compound; space group; theory; remark; result
amorphous B32Zr27Ge23Hf18 oxide; -; ML-r2SCAN+rVV10; a learned potential made the glass; formation energy -2.86 eV per atom
C4H4IMn3; P-1; ML-hybrid DFT (HSE06); -; estimated bandgap energy 2.06 eV
a-Si0.51Zr0.49O2; -; ML-r2SCAN+rVV10; a learned potential made the glass; formation energy -3.26 eV per atom
CaGa2Se4; Cccm; ML-DFT (r2SCAN); -; electronic dielectric permittivity εel (r2SCAN meta-GGA) 6.26